Estimates, from a fitted model

# ML-estimated θ_D [kelvin]
Ca6Fe2O6H = 476
Sc2SbN = 352
cubic CaZn3Ru4O12 (Im-3) = 499
ZrAlGe = 416
MgBe3GeAs4 = 412
TlTe2 = 128
CaFeBO4 = 536
La2Pd3B = 203
cubic ZrF2 (Fd-3m) = 377
InSeBr = 147
BaMn2P1.98As0.02 = 335
SrPdSb2 = 230
CuRh2Se3.38Te0.62 = 194
KBi = 127
Ta2Cu2Sb4N3 = 244
Zr3As4Pt3 = 281
Ba0.85Ir4As11.85P0.15 = 304
Mo2SbO2 (P21/m) = 301
NO8 = 216
Ca0.96Fe3.92Co0.08Sb11.94 = 293
Be2SnSe = 340
WB4.16Si0.04 = 780
Hf0.202Al0.808Fe0.495Pt0.495 = 347
EuCo2Bi2 = 160
Ba3Nb2S8 = 239
Hf0.25Zr0.75 = 253
PtPb2 = 149
TiBi2 = 205
Ca2Mn2Si = 345
SrSn3Rh = 204
Eu4S7 = 265
NaSrP = 332